# Machine-learning estimates

According to ML-r2SCAN, monoclinic Al2 Hf1 Na2 O6 (#12) has a C13 of 38 GPa.
According to ML-r²SCAN+U, NaAgSi2O6 (C2/c) has a C13 of 53 GPa.
According to ML-r2SCAN, tetragonal Co4 Sc3 Ta1 (#123) has a C13 of 73 GPa.
According to ML-r²SCAN+U, monoclinic Fe3 O8 Pt1 Si1 (#8) has a C13 of 123 GPa.
At the ML-r2SCAN level, hexagonal Ga1 La1 Pr4 (#193) shows a C13 of 21 GPa.
At the ML-r2SCAN level, tetragonal Al2 Cu1 Pd5 Sr1 (#119) shows a C13 of 89 GPa.
According to ML-r2SCAN, YRuO (P4/nmm) has a C13 of 105 GPa.
At the ML-r2SCAN level, Sc2ZrCoCu2Al3 (Cmmm) shows a C13 of 93 GPa.
According to ML-r2SCAN, Ni6Be2N (P4/mmm) has a C13 of 176 GPa.
At the ML-r2SCAN level, tetragonal Ag4 Al3 Ga1 Sc4 Zr4 (#139) shows a C13 of 80 GPa.
At the ML-r2SCAN level, triclinic Ba1 Ga2 Ir2 (#1) shows a C13 of 74 GPa.
According to ML-r²SCAN+rVV10, triclinic Ag5 Bi1 S3 Sb3 Se6 (#2) has a C13 of 30 GPa.
At the ML-r2SCAN level, tetragonal Au4 Cu1 In5 (#123) shows a C13 of 82 GPa.
According to ML-r²SCAN+rVV10, Al2Ge2S7 (Ima2) has a C13 of 12 GPa.
According to ML-r²SCAN+rVV10, AgHgIn2Te4 (Cmcm) has a C13 of 35 GPa.
At the ML-r²SCAN+rVV10 level, monoclinic Hf1 S6 Ti2 (#12) shows a C13 of 21 GPa.